Machine-learning estimates (not calculations).

## Sr₂ZrSi₃IrO₁₃ (P6̄c2, no. 188)
ML-HSE06 results
electronic permittivity: 3.77

## FrCs3Rb8Mg4F20 (Cm)
ML-r2SCAN results
electronic permittivity: 2.10

## TeSO₄ (C2, no. 5)
ML-HSE06 results
electronic permittivity: 3.80

## MgSeO4 (Pnma)
ML-r2SCAN and HSE06 results
electronic permittivity: 2.71

## GdV₃PO₁₀ (P6₃, no. 173)
ML-HSE06, on the structure from r2SCAN results
electronic permittivity in HSE06: 4.11

## Y₃V₄InGe₄O₂₀ (P1̄, no. 2)
ML-HSE06 results
electronic permittivity: 4.12

## BaIrTeO₆ (P312, no. 149)
ML-r2SCAN and HSE06 results
electronic permittivity: 3.87

## Ba₄Al₆O₁₃ (C2, no. 5)
ML-HSE06 results
electronic permittivity: 2.79

## Ca2SnS4 (I-4)
ML-r2SCAN results
electronic permittivity by r2SCAN: 4.65

## PrVO4 (I41/amd)
ML-r2SCAN results
electronic permittivity by r2SCAN: 3.87

## BiNi₂ScO₆ (R3, no. 146)
ML-r2SCAN results
electronic permittivity: 5.82

## Gd4TiO4Te4 (P-1)
ML-HSE06 results
electronic permittivity: 8.7